Surrogate-model predictions for possibly hypothetical materials (not calculations):

We ran ML-DFT (r2SCAN) on CrB31N32 in Imm2, orthorhombic and found that its optical permittivity ε_opt is 4.18.

We ran ML-hybrid DFT (HSE06) on the manganese titanium technetium oxide Mn3Ti2TcO9 in P3c1, trigonal and found that its optical permittivity ε_opt is 5.96.

When Ga4GeSb2Se in I-42m, tetragonal is calculated with ML-DFT (r2SCAN), the high-frequency dielectric constant ε_∞ (r2SCAN) is 14.5.

We ran ML-r²SCANh on SiB4CO6 in F-43m and found that its optical permittivity ε_opt is 3.50.

When ZrSn(BO3)2 in R-3, rhombohedral is calculated with ML-r²SCANh, the optical permittivity ε_opt is 3.98.

When the calcium indium iron sulfide CaInFeS4 in Cccm, orthorhombic is calculated with ML-r²SCAN and r²SCAN+rVV10, the optical permittivity ε_opt is 6.15.

When Cs2TiBe2Zn2InF16 in P-1 is calculated with ML-r²SCAN+U+rVV10 and HSE06, the optical permittivity ε_opt is 2.11.

When Zr6SiBr8Cl4 in P-1, triclinic is calculated with ML-hybrid DFT (HSE06), the optical permittivity ε_opt is 6.64.

We ran ML-hybrid DFT (HSE06) on BiMnSbSeS3 in Cmc21 and found that its optical permittivity ε_opt is 10.2.

When the strontium lead vanadium oxide SrPbV2O8 in C2/c, monoclinic is calculated with ML-r²SCAN+U and HSE06, the optical permittivity ε_opt is 3.90.

When C18H18N2O in P-1, triclinic is calculated with ML-DFT (r2SCAN), the optical permittivity ε_opt is 2.96.

When Pb2TmSbO6 in R-3 is calculated with ML-hybrid DFT (HSE06), the optical permittivity ε_opt is 5.01.